# Values estimated by a neural network for known or invented materials

[ML-DFT-HSE06] BeTiGeO5 [Pnma], (112) surface, from the bulk band edges: ionisation energy = 8.80 eV
[ML-DFT-r2SCAN] MnFeIn2O6 [Pc], temp. 300 K: isotopically pure lattice thermal conductivity = 4.3 W m-1 K-1